ML-DD-RSH-CAM gives a tantalum-on-phosphorus antisite in IrTaP₃O₁₂ (P1) (remark: further charges may be stable) a donor level (+/0) above E_v of 1.59 eV.